Rough figures, taken from calculations and perturbed at random

Task: estimate the approximate HSE06 result for the S_C–V_Si complex in 4H-silicon carbide (#186) (remark: S_C–v_Si can rearrange into a lower defect; v_Si can rearrange into a lower defect).
Answer: pair binding energy (E_F at the VBM, energy cost of separating the pair) 2.08 eV

Task: estimate the approximate HSE06 result for the C_Ga–Fe_Ga complex in wurtzite gallium nitride.
Answer: (2+/1+) CTL above the VBM -0.08 eV

Q: What does approximate HSE06 give for Sn on Hf's site next to Sn on Hf's site in monoclinic HfO2 (P21/c) (remark: some electrons of Sn_Hf–Sn_Hf(-4) may be the host's own; the host may rearrange around Sn_Hf–Sn_Hf(-4))?
A: The pair binding energy (Sn_Hf′′ + Sn_Hf′′ -> (Sn_Hf–Sn_Hf)′′′′, energy cost of separating the pair) is -0.35 eV.